{"formula": "Rh (111)/1L-ZrS2", "xc": "ML-r2SCAN+rVV10", "unrelaxed W_sep [J/m²]": 1.92}
{"formula": "C6H4O2NBr", "sg": "P-1", "xc": "ML-HSE06 hybrid DFT", "ion-clamped dielectric constant": 3.10}